# Neural-network predictions for possibly hypothetical materials (not first-principles results)

According to ML-r²SCAN+rVV10 with HSE06 band edges, PbFCl-type BaHBr(001) on a tetragonal SnO2(100) substrate has a ΔEv (BaHBr relative to SnO2) of 2.28 eV. At the ML-r²SCAN+rVV10 with HSE06 band edges level, TiO2(100) (P42/mnm) on a rhombohedral AlF3(01-12) substrate shows a ΔEv (TiO2 relative to AlF3) of 2.93 eV. According to ML-r²SCAN+rVV10 with HSE06 band edges, tetragonal RuIn3(001) on a trirutile MgSb2O6(100) substrate has a ΔEv (RuIn3 relative to MgSb2O6) of 3.25 eV. According to ML-r²SCAN+rVV10 with HSE06 band edges, orthorhombic AlGaN2(010) [wurtzite (10-10)] on a rhombohedral Cs2O(0001) substrate has a ΔEv (AlGaN2 relative to Cs2O) of -2.83 eV. According to ML-r²SCAN+rVV10 with HSE06 band edges, zinc-blende ZnTe(111)A on a hexagonal K3As(0001) substrate has a ΔEv (ZnTe relative to K3As) of -0.51 eV. At the ML-r²SCAN+rVV10 with HSE06 band edges level, orthorhombic CuSbS2(001) on a cubic InP(110) substrate, fit 2 shows a ΔEv (CuSbS2 relative to InP) of 0.00 eV. According to ML-r²SCAN+rVV10 with HSE06 band edges, tetragonal TmOI(001) on a trigonal SiO2(01-11) substrate (remark: 4f levels left out) has a ΔEv (TmOI relative to SiO2) of 3.00 eV. At the ML-r²SCAN+rVV10 with HSE06 band edges level, cubic BaS(100) on an orthorhombic Ba2ZnBi2(010) substrate shows a ΔEv (BaS relative to Ba2ZnBi2) of -2.77 eV. At the ML-r²SCAN+rVV10 with HSE06 band edges level, Cc Cu2SnS3(010) on I-42d CuInSe2(110), fit 2 shows a ΔEv (Cu2SnS3 relative to CuInSe2) of 0.24 eV. At the ML-r²SCAN+rVV10 with HSE06 band edges level, tetragonal Na2HgO2(110) on a hexagonal MoTe2(0001) substrate, fit 2 shows a ΔEv (Na2HgO2 relative to MoTe2) of -0.81 eV. According to ML-r²SCAN+rVV10 with HSE06 band edges, cubic SrZrO3(100) on a ferroelectric orthorhombic ZrO2(110) substrate, fit 2 has a ΔEv (SrZrO3 relative to ZrO2) of 0.44 eV. According to ML-r²SCAN+rVV10 with HSE06 band edges, P-43m Cu3VSe4(100) on P63/mmc MoSe2(0001) has a ΔEv (Cu3VSe4 relative to MoSe2) of 0.43 eV. At the ML-r²SCAN+rVV10 with HSE06 band edges level, P63/mmc MoSe2(0001) on P63/mmc GaSe(0001) shows a ΔEv (MoSe2 relative to GaSe) of 0.14 eV. At the ML-r²SCAN+rVV10 with HSE06 band edges level, orthorhombic LaOS(110) on a tetragonal CuGaS2(101) substrate shows a ΔEv (LaOS relative to CuGaS2) of 0.72 eV. At the ML-r²SCAN+rVV10 with HSE06 band edges level, Fm-3m Tl2PtCl6(111) on P63mc CdSe(0001)A shows a ΔEv (Tl2PtCl6 relative to CdSe) of -1.56 eV. At the ML-r²SCAN+rVV10 with HSE06 band edges level, rhombohedral Al2O3(01-12) on an olivine-type Ca2GeO4(010) substrate shows a ΔEv (Al2O3 relative to Ca2GeO4) of -0.22 eV.